These calculated values have been blurred a little, so none is exact.

The table lists the approximate HSE06 metastable charge-state transition level (-/2-) under the CBM for $\mathrm{B_{Be}}$-$\mathrm{Li_{Be}}$ in wurtzite beryllium monoxide as about 2.0 eV.
Approximate HSE06 puts the metastable charge-state transition level (2+/+) under the CBM for $\mathrm{Hf_{Al}}$-$\mathrm{Va_{O}}$ in theta-aluminum(III) oxide at about 4.19 eV.
This section concerns $\mathrm{C_{O}}$-$\mathrm{Hf_{Al}}$ in α-aluminum(III) oxide (R$\bar{3}$c), whose metastable charge-state transition level (-/2-) under the CBM in approximate HSE06 is -0.49 eV.
For $\mathrm{Al_{Zr}}$-$\mathrm{Cl_{O}}$ in baddeleyite (zirconium(IV) oxide), the approximate HSE06 metastable charge-state transition level (3+/2+) under the CBM is about 4.97 eV.
The approximate HSE06 value of the metastable charge-state transition level (2+/+) under the CBM for $\mathrm{Si_{Ge}}$-$\mathrm{Va_{O}}$ in rutile germanium(IV) oxide (P4$_{2}$/mnm) is 1.0 eV.
In this work, the metastable charge-state transition level (4+/3+) under the CBM for $\mathrm{C_{O}}$-$\mathrm{Nb_{Zr}}$ in monoclinic zirconium(IV) oxide (P2$_{1}$/c) at the approximate HSE06 level is 2.6 eV.
System: $\mathrm{S_{O}}$ in monoclinic gallium sesquioxide; functional: approximate HSE06; metastable charge-state transition level (2+/+) under the CBM: about 1.83 eV.
[approximate HSE06] The metastable charge-state transition level (0/-) under the CBM for Hf on Ge's site next to interstitial H in α-quartz GeO2 (P3121) (remark: the host may rearrange around Hf_Ge–H_i(-1)) is 1.69 eV.
System: $\mathrm{C_{N}}$-$\mathrm{Va_{Al}}$ in aluminium nitride (remark: C_N–v_Al(+2) can rearrange into a lower defect; C_N–v_Al(+2) may not be converged; C_N–v_Al can rearrange into a lower defect); functional: approximate HSE06; metastable charge-state transition level (2+/+) under the CBM: 3.10 eV.
According to approximate HSE06, the metastable charge-state transition level (4+/3+) under the CBM for $\mathrm{N_{O}}$-$\mathrm{Si_{Al}}$ in rhombohedral lanthanum aluminium oxide equals 3.86 eV.
System: $\mathrm{Sr_{Hf}}$-$\mathrm{H_{i}}$ in hafnium zirconate (Pc, an ordered alloy); functional: approximate HSE06; metastable charge-state transition level (0/-) under the CBM: 4.7 eV.
